ML estimates for materials that may not exist

MgAl2Li3O6(131) surface (C2/m) | an ML model of the study of adsorption in HSE06 (starting from r2SCAN's structures) | adsorption energy of CO by HSE06: -1.36 eV
Sn5RhHf4 (P42/nmc) | ML-DFT (r2SCAN) | predicted band gap: 0.00 eV
In4Se3S (P63mc) | ML-r2SCANh | static dielectric constant: 8.9
Ga5Au3Sc2 (Cmc21) | ML-DFT (r2SCAN) | formation energy: -0.55 eV/atom
CdLi2GeTe2S2 (C2), Sb-on-Ge substitution (Sb_{Ge}) | an ML model of the study of a defect (r2SCAN+rVV10, against HSE06's band edges) (remark: further charges may be stable) | defect's formation energy in mid-gap, under the growth that favours it: 1.04 eV
cubic NdSe(100) contact on hexagonal YInO3(11-20) | ML-r2SCAN+rVV10 with HSE06 band edges (remark: this method failed a lab check; 4f levels left out) | electron barrier: -0.07 eV
BaBi2Ta2O9 (barium bismuth tantalate) (Cmc21), (100) facet | ML-DFT (r2SCAN) | ionization potential: 7.48 eV
γ-Ta2Ba4O9(11-20) surface (P63/m) | ML-DFT (r2SCAN) | surface energy: 0.75 J/m2